film of RuAl(110) on β-silicon nitride-type Si3N4(0001) by ML-r2SCAN+rVV10 (remark: this method failed a lab check) -> interface separation energy 2.40 J/m2
film of Re(0001) on TiSi(210) by ML-r2SCAN+rVV10 (remark: this method failed a lab check) -> interface separation energy 4.21 J/m2
film of Ta(110) on Ta-terminated tungsten carbide-type TaN(10−11) by ML-r2SCAN+rVV10 (remark: this method failed a lab check) -> interface separation energy 4.53 J/m2
film of Ag(001) on Li2CO3(001) by ML-r2SCAN+rVV10 (remark: this method failed a lab check) -> interface separation energy 0.39 J/m2
film of Al(111) on Sr-terminated SrHfO3(101) by ML-r2SCAN+rVV10 (remark: this method failed a lab check) -> interface separation energy 1.09 J/m2
film of Pb(001) on Mo-terminated Mo2B(001) by ML-r2SCAN+rVV10 (remark: this method failed a lab check) -> interface separation energy 2.49 J/m2
film of Al(001) on LaAlO3(11−20) by ML-r2SCAN+rVV10 (remark: this method failed a lab check) -> interface separation energy 1.26 J/m2
film of Au(111) on VSi2(11−21) by ML-r2SCAN+rVV10 (remark: this method failed a lab check) -> interface separation energy 2.46 J/m2
Cr(110) on TiSi-ended Ti5Si3(10−11) (Mn5Si3 structure) by ML-r2SCAN+rVV10 (remark: this method failed a lab check) -> interface separation energy 3.64 J/m2
film of Rh(111) on N-terminated MoN(11−20) by ML-r2SCAN+rVV10 (remark: this method failed a lab check) -> interface separation energy 2.57 J/m2
film of Ir(111) on KTaO3(110) by ML-r2SCAN+rVV10 (remark: this method failed a lab check) -> interface separation energy 0.96 J/m2
Ir(111) on NaTaO3(120) (orthorhombic perovskite structure) by ML-r2SCAN+rVV10 (remark: this method failed a lab check) -> interface separation energy 0.90 J/m2
CuPd(110) on BiOCl(001) (matlockite structure) by ML-r2SCAN+rVV10 (remark: this method failed a lab check) -> interface separation energy 0.57 J/m2
film of Cu(001) on B-terminated Mo2B(001) by ML-r2SCAN+rVV10 (remark: this method failed a lab check) -> interface separation energy 3.66 J/m2
film of Pt(001) on Li2SiO3(100) by ML-r2SCAN+rVV10 (remark: this method failed a lab check) -> interface separation energy 0.71 J/m2
Sb(0001) on HfSiO4(100) (zircon structure) by ML-r2SCAN+rVV10 (remark: this method failed a lab check) -> interface separation energy 0.35 J/m2
film of Sr(111) on V-terminated SrVO3(001) by ML-r2SCAN+rVV10 (remark: this method failed a lab check) -> interface separation energy 2.63 J/m2
film of Ta(110) on LaGaO3(120) by ML-r2SCAN+rVV10 (remark: this method failed a lab check) -> interface separation energy 2.55 J/m2
Au(001) on CaCO3(10−14) (calcite structure) by ML-r2SCAN+rVV10 (remark: this method failed a lab check) -> interface separation energy 0.56 J/m2
film of Sb(0001) on LaScO3(010) by ML-r2SCAN+rVV10 (remark: this method failed a lab check) -> interface separation energy 0.79 J/m2
film of V(110) on MgCO3(10−14) by ML-r2SCAN+rVV10 (remark: this method failed a lab check) -> interface separation energy 1.07 J/m2
film of Os(0001) on YF3(010) by ML-r2SCAN+rVV10 (remark: this method failed a lab check) -> interface separation energy 0.49 J/m2
Co(0001) on LiTaO3(10−10) (lithium niobate structure) by ML-r2SCAN+rVV10 (remark: this method failed a lab check) -> interface separation energy 1.23 J/m2
film of CuZn(110) on AlF3(11−20) by ML-r2SCAN+rVV10 (remark: this method failed a lab check) -> interface separation energy 0.26 J/m2